Estimates, from a fitted model

ML-estimated highest Raman-active frequency [cm⁻¹]:
CaMoBr<sub>0.05</sub>F<sub>5.95</sub> = 653
Cr2MgSnO6 = 707
IrS<sub>0.1</sub>ClSe<sub>1.9</sub> = 360
HoP<sub>6</sub> = 516
LiAu0.6Ag0.4C2 = 1996
NdInSb<sub>2</sub> = 152
PtC<sub>6</sub> = 1741
DySbO4 = 771
ScBr<sub>0.44</sub>H<sub>1.48</sub> = 1181
PrGdO3 = 581
CHo₃In = 339
CoH<sub>8</sub>Cl<sub>2</sub>O<sub>4</sub> = 3146
SmVS4 = 467
SrSn(GeO<sub>3</sub>)<sub>3</sub> = 920
TbOF = 495
TiV<sub>2</sub>O<sub>7</sub> = 1009